Approximate values: calculated results with some random noise added.

Modelling orthorhombic InGaN2(110) [wurtzite (10-10)] grown on monoclinic Te2O5(001) with approximate r2SCAN+rVV10 with HSE06 band edges, one finds that the conduction offset (film less substrate) is -0.3 eV.
Approximate r2SCAN puts the energy relative to the main interface site (as an interstitial, in the interior of Ge) for interstitial H at the Si0.5Ge0.5/Ge(001) interface (1.55×10¹⁴ per cm²) (remark: the alloy is an ordered stand-in) at 0.19 eV.
Using approximate HSE06 with spin–orbit coupling, we find that the electron barrier from the first layer into the second for the InAs0.4375P0.5625/InAs0.1875P0.8125 heterojunction, strained to InP (001) is -0.06 eV.
Checked the approximate dielectric-dependent hybrid with spin–orbit coupling electron barrier from the first layer into the second for the Ba0.5Pb0.5Zr0.5Ge0.5O3/K0.5Na0.5Ta0.25Nb0.75O3 heterojunction, strained to CaZrO3 (001) (remark: this method failed a lab check: barrier for electrons) and got about -1.6 eV.
Density functional theory with approximate r2SCAN puts the upper bound on the migration barrier (in all three dimensions) for Sr migration by the vacancy mechanism in ZrO2 (P21/c, monoclinic, on Zr's site, paired with a vacancy of Zr, charge -6) (remark: The guest and the vacancy have formal charges of one sign, so they may repel, and be kept together only by the definition) at 4.26 eV.
For Li on Al's site next to Zn on Al's site in wurtzite AlN (P63mc), approximate PBE0 gives the transition level above valence band (-2/-3) as about 3.1 eV.
[approximate r2SCAN (VASP, relaxed)] The shift of the electron barrier for a substitutional arsenic dopant at the amorphous-Ti0.50Si0.50-on-Si contact (wide sample 6, atomic layer 1, Si site 5, neighbouring atoms: 1 Ti and 4 Si) is -0.08 eV.
The approximate dielectric-dependent hybrid with spin–orbit coupling functional places the hole barrier from the first layer into the second for the SrTiO3/LaGa0.75Y0.25O3 heterojunction, strained to LaGa0.75Y0.25O3 (001) at 0.03 eV.
When Pnma LaRhO3(001) on Ia-3 La2O3(110) is treated with approximate r2SCAN+rVV10 with HSE06 band edges, the valence offset (film less substrate) is about 1.24 eV.
Evaluating the partition energy (inside AlN less inside GaN) for Be in place of Al or Ga at the interface of AlN on GaN(0001) (2.85×10¹⁴ per cm²) with approximate HSE06 gives -0.06 eV.
Density functional theory with approximate r2SCAN puts the unrelaxed work of separation for a film of crystalline Ta3WN4 on amorphous Al2O3, interfacial oxygen 2 nm⁻² (remark: a learned potential made the glass) at about 2.3 J/m².
Result for the C_{N}-Zn_{Ga} complex in gallium(III) nitride (GaN), approximate HSE06 level, metastable transition level below conduction band (0/-1): about 2.37 eV.
